Source of all values: a machine-learned model estimating the named method's output, not calculations or measurements. Some random noise has been added.

The short answer is that the ML-predicted r2SCAN work of separation (relaxed, with the impurity staying on whichever surface gives the lower energy) for the Zn(0001)/anti-CdI2-type Ta2C(01-12) junction incorporating 8.8e14 O atoms per square centimetre (remark: not checked against measurements) is 0.12 J/m2.
For reference, the ML-predicted HSE06 complex binding energy (sum of the two neutral formation energies minus that of the neutral pair) for the first-neighbour pair formed by one F atom in place of a host Si atom and Nb at an interstitial site in SiGe is 2.6 eV.
Modelling Nb(110)/Ta-ended CuAl2-type Ta2B(001) with 4.5e14 atoms/cm² of Cl between film and substrate (remark: this method has passed no lab check, and failed one on pairs that react) with ML-predicted r2SCAN+rVV10, one finds that the relaxed adhesion energy (work per area to split the interface, minimized over which surface keeps the impurity) is 1.61 J/m².
Property: association energy (energy released on pairing, with all species neutral); system: a vacancy left by a missing Mo atom adjacent to the Ge-on-Te substitution in monolayer MoTe2; ML-predicted HSE06 value: about 0.77 eV.
For the relaxed work of separation (impurity left on the energetically preferred surface) of the Cu(001)/Ta3N5(110) (pseudobrookite structure) boundary decorated with 2/3 ML of S (remark: this method failed its lab check), ML-predicted r2SCAN+rVV10 yields 0.8 J/m².
ML-predicted HSE06 puts the binding energy (cost of moving the two defects far apart, all species neutral) for a complex of Mg occupying one Si site and one Sc atom in place of a host Ge atom at nearest-neighbour separation in SiGe, ordered as zinc blende (the real alloy is random) at 1.9 eV.
System: Au(111)/Nb2O5(111) (B-type pentoxide structure) with 0.86 ML of S between film and substrate (remark: not checked against measurements); functional: ML-predicted r2SCAN; relaxed separation work (lower of the values for leaving the impurity on the film or on the substrate): 0.1 J/m2.
ML-predicted r2SCAN+rVV10 | an overlayer of Ru(0001) on Ga-ended 211 MAX-type Ti2GaC(0001) with 8.8e14 atoms/cm² of C at the buried interface (remark: this method has passed no lab check, and failed one on pairs that react) | work of separation | about 3.60 J/m²
For the interface between Au(111) and MnP-type NiGe(011) containing S at an areal density of 7.5 nm^-2 (remark: this method has passed no lab check, and failed one on pairs that react), the ML-predicted r2SCAN+rVV10 relaxed separation work (lower of the values for leaving the impurity on the film or on the substrate) is about 0.7 J/m2.
